Surrogate-model predictions

platinum(100)/aluminum(110) stack by estimated r²SCAN+rVV10 → work of separation (WoS) 5.5 J/m^2